Estimated by a model fitted to DFT

surrogate r2SCAN+rVV10 predicts that tetragonal Hf₂Si(001) covered by cubic Laves phase PrPt₂(111) has a work of separation of 3.67 J/m². surrogate r2SCAN+rVV10 gives P4/mmm MnIr(101) on P63/mmc MoTe2(0001) (remark: this method failed a lab check: work of separation) a work of separation of 1.19 J/m².